According to an ML model of the study of adsorption in HSE06+D4 (starting from r2SCAN+rVV10's structures), the (001) surface of BaSnO2 in Pmmn has an E_ads of CO (HSE06+D4) of -0.32 eV.